Values estimated by a neural network for real and hypothetical materials (not calculations):

Q: What does an ML model of a dielectric-dependent hybrid+SOC give for the β-AlGaO₃/β-Al₁.₅Ga₀.₅O₃ interface, (001) orientation, at the in-plane lattice constant of β-In₀.₂₅Ga₁.₇₅O₃ (remark: this method failed a lab check)?
A: The conduction band offset of β-Al₁.₅Ga₀.₅O₃ with respect to β-AlGaO₃ is 0.3 eV.

Q: What does ML-r²SCAN with HSE06 band edges give for Nb₂AlC on top of H-terminated diamond(001) (remark: this method failed a lab check)?
A: The ΦBn is 4.9 eV.

Q: What does ML-HSE06+SOC give for the In₀.₁₂₅Al₀.₇₅Ga₀.₁₂₅Sb/Al₀.₅₆₂₅Ga₀.₄₃₇₅As₀.₁₂₅Sb₀.₈₇₅ interface, (001) orientation, at the in-plane lattice constant of ZnS₀.₃₁₂₅Te₀.₆₈₇₅ (remark: this method failed a lab check)?
A: The valence band offset of In₀.₁₂₅Al₀.₇₅Ga₀.₁₂₅Sb with respect to Al₀.₅₆₂₅Ga₀.₄₃₇₅As₀.₁₂₅Sb₀.₈₇₅ is 0.1 eV.

Q: What does ML-DFT-HSE06 give for monoclinic AlCoCa₂O₅ in P2₁/m?
A: The predicted Eg is 2.5 eV.

Task: estimate the ML-r²SCAN+U result for KCaF3 in Pm-3m.
Answer: average electron effective mass 0.5 m_0

Q: What does ML-r²SCAN+rVV10 with HSE06 band edges give for the Cu₃Au(111)/orthorhombic perovskite-structured lanthanum scandate (100) interface?
A: The ΦBn is 2.6 eV.

Task: estimate the ML-r²SCAN+rVV10 result for two-layer CaHTe (remark: this method failed a lab check).
Answer: work of separation 0.29 J/m²

Task: estimate the ML-DFT-r2SCAN result for Cr in dilute solid solution in cubic Ge in Fm3̄m.
Answer: solution energy referenced to the solute's elemental chemical potential 0.9 eV

Task: estimate the ML-DFT-HSE06 result for a-Si₀.₆₅Al₀.₃₅O₁.₀₇N₀.₅₀₃ (remark: a learned potential made the glass).
Answer: predicted band gap (tail states included) 4.6 eV

Task: estimate the ML-DFT-r2SCAN result for tetragonal Rh₃Ru₃Li₂S₆O₆ in P4/mmm.
Answer: predicted Eg 0.0 eV

Task: estimate the ML-DFT-HSE06 result for Sc3IrO6 in P21/m.
Answer: predicted Eg 3.2 eV

Task: estimate the ML-DFT-r2SCAN result for crystalline VW on amorphous ZrO2 with 4.5 O/nm² between them (remark: a learned potential made the glass; this method failed a lab check).
Answer: effective workfunction Φ_eff 4.0 eV

Q: What does ML-r²SCAN+rVV10 give for the Y₅Ge₃(0001)/ruthenium(0001) interface (remark: this method failed a lab check)?
A: The work of separation is 3.4 J/m².

Q: What does ML-r²SCAN+rVV10 give for the strontium cyanamide (011̄2)/silicon(110) interface (remark: this method failed a lab check)?
A: The work of separation is 1.3 J/m².

Task: estimate the ML-DFT-r2SCAN result for Cs2AsPH2N2O4 in P-1.
Answer: average electron effective mass 0.5 m_0

Task: estimate the ML-DFT-r2SCAN result for amorphous SiO2/HfO2 with an oxide layer of 75% Ga and 25% Ce (remark: a learned potential made the glass; this method failed a lab check; the HfO2 is largely crystalline).
Answer: ΔVth -0.11 V

Task: estimate the ML-DFT-r2SCAN result for AgGaAl6 in P4/mmm.
Answer: enthalpy of formation 0.1 eV per atom

Task: estimate the ML-DFT-r2SCAN result for the (110) facet of tetragonal BiPd₉Nb₂ in P4/mmm.
Answer: surface energy σ 1.4 J/m²

Task: estimate the ML-r²SCAN+rVV10 result for two-layer Ta₂PtS₆ (remark: this method failed a lab check).
Answer: work of separation 0.34 J/m²

Q: What does ML-r²SCAN+rVV10 with HSE06 band edges give for Te on Cd's site in Cd5TeSe4 in I-4m2 (remark: further charges may be stable)?
A: The (1+/0) thermodynamic transition level above the valence band edge is 0.4 eV.

Q: What does ML-r²SCAN+rVV10 give for NiAl(110) on Ti-ended Ti3SiC2(0001) (312 MAX structure) (remark: this method failed a lab check)?
A: The work of separation is 4.2 J/m².

Q: What does ML-DFT-r2SCAN give for tetragonal Nb₂La₂O₇Br₂ in P4̄b2?
A: The ion-clamped dielectric constant is 4.7.

Q: What does ML-DFT-r2SCAN give for cubic Ga₃Al₉Mg₈Te₂O₂₄ in I4̄3m?
A: The B0 is 121 GPa.

Q: What does an ML model of a dielectric-dependent hybrid+SOC give for the Ba₀.₅Sr₀.₅TiO₃/lanthanum scandate interface, (001) orientation, at the in-plane lattice constant of Sr₀.₅Ca₀.₅Zr₀.₇₅Ti₀.₂₅O₃ (remark: this method failed a lab check)?
A: The valence band offset of Ba₀.₅Sr₀.₅TiO₃ with respect to LaScO₃ is 0.3 eV.